{"compound": "ordered Mg0.6Hg0.4Se", "space_group": "C2, monoclinic", "method": "ML-r2SCANh", "total (electronic + ionic) dielectric constant": 11}
{"compound": "Cd2BaP2", "space_group": "P-3m1, trigonal", "method": "ML-r2SCAN", "total (electronic + ionic) dielectric constant": 20}
{"compound": "Sc2Ba2Se5", "space_group": "C2/m, monoclinic", "method": "ML-r2SCAN", "total (electronic + ionic) dielectric constant": 17}
{"compound": "K2NaScCl6", "space_group": "Fm-3m", "method": "ML-r2SCAN and r2SCAN+rVV10", "total (electronic + ionic) dielectric constant": 9}
{"compound": "Re2K4O9", "space_group": "C2/c, monoclinic", "method": "ML-r2SCAN0", "total (electronic + ionic) dielectric constant": 7}
{"compound": "ScFeSr2O5", "space_group": "P21/m, monoclinic", "method": "ML-r2SCAN+U and HSE06", "total (electronic + ionic) dielectric constant": 17}
{"compound": "VLa2AgO6", "space_group": "P-1, triclinic", "method": "ML-r2SCAN", "total (electronic + ionic) dielectric constant": 14}
{"compound": "MnV8Te2ClO9", "space_group": "Pnma", "method": "ML-r2SCAN+U and HSE06", "total (electronic + ionic) dielectric constant": 11}
{"compound": "CoGaO3", "space_group": "R-3c", "method": "ML-r2SCAN", "total (electronic + ionic) dielectric constant": 13}
{"compound": "Co2Bi2S2Cl3O9", "space_group": "P-1", "method": "ML-r2SCAN+U+rVV10 and HSE06", "total (electronic + ionic) dielectric constant": 15}
{"compound": "Zr7Ca2O16", "space_group": "R-3, rhombohedral", "method": "ML-r2SCAN", "total (electronic + ionic) dielectric constant": 21}
{"compound": "FeTi4Si2TaO16", "space_group": "P3, trigonal", "method": "ML-r2SCAN+U, with PBEsol+U's ε∞", "total (electronic + ionic) dielectric constant": 30}
{"compound": "LiSiGeAuBr3Cl3", "space_group": "P1, triclinic", "method": "ML-r2SCAN", "total (electronic + ionic) dielectric constant": 8}
{"compound": "Ga2MgSiAs4", "space_group": "Pc, monoclinic", "method": "ML-r2SCANh", "total (electronic + ionic) dielectric constant": 12}
{"compound": "Zn2Hf7O16", "space_group": "R-3", "method": "ML-HSE06", "total (electronic + ionic) dielectric constant": 21}
{"compound": "Zn2BaGeSeS3", "space_group": "P1, triclinic", "method": "ML-r2SCAN and r2SCAN+rVV10", "total (electronic + ionic) dielectric constant": 13}
{"compound": "Mn10Si6As2O29", "space_group": "P-1", "method": "ML-r2SCAN", "total (electronic + ionic) dielectric constant": 10}
{"compound": "HgCu2SiSe3S", "space_group": "Cm, monoclinic", "method": "ML-r2SCAN and r2SCAN+rVV10", "total (electronic + ionic) dielectric constant": 15}
{"compound": "KAcW2O8", "space_group": "P21/c", "method": "ML-r2SCAN and HSE06", "total (electronic + ionic) dielectric constant": 12}
{"compound": "yttrium arsenate", "space_group": "I41/a, tetragonal", "method": "ML-r2SCAN", "total (electronic + ionic) dielectric constant": 12}
{"compound": "Mg3CaSe4", "space_group": "P-3m1, trigonal", "method": "ML-r2SCAN and r2SCAN+rVV10", "total (electronic + ionic) dielectric constant": 12}
{"compound": "AcLuGdO3N", "space_group": "Pnma, orthorhombic", "method": "ML-r2SCAN", "total (electronic + ionic) dielectric constant": 40}
{"compound": "BiCa2Sr2SbTe", "space_group": "I4mm, tetragonal", "method": "ML-r2SCAN and r2SCAN+rVV10", "total (electronic + ionic) dielectric constant": 21}
{"compound": "ordered MgTe0.75Se0.25", "space_group": "P-43m, cubic", "method": "ML-r2SCAN+rVV10", "total (electronic + ionic) dielectric constant": 7}
{"compound": "AgLaCaSe3", "space_group": "P21/m, monoclinic", "method": "ML-r2SCAN", "total (electronic + ionic) dielectric constant": 16}
{"compound": "Ra7S4O19", "space_group": "C2/m, monoclinic", "method": "ML-r2SCANh", "total (electronic + ionic) dielectric constant": 13}
{"compound": "PbCa2O3F2", "space_group": "P-62m", "method": "ML-r2SCAN", "total (electronic + ionic) dielectric constant": 15}
{"compound": "cobalt chromate", "space_group": "P21/c, monoclinic", "method": "ML-HSE06", "total (electronic + ionic) dielectric constant": 8}
{"compound": "SnAuLa3S7", "space_group": "P63, hexagonal", "method": "ML-r2SCAN", "total (electronic + ionic) dielectric constant": 17}
{"compound": "CaHfB2O6", "space_group": "R-3c, rhombohedral", "method": "ML-r2SCAN", "total (electronic + ionic) dielectric constant": 11}
{"compound": "Nb2TaBa2CsN20", "space_group": "Cmcm, orthorhombic", "method": "ML-r2SCAN and HSE06", "total (electronic + ionic) dielectric constant": 12}
{"compound": "TiHfO4", "space_group": "I41/a", "method": "ML-r2SCANh", "total (electronic + ionic) dielectric constant": 38}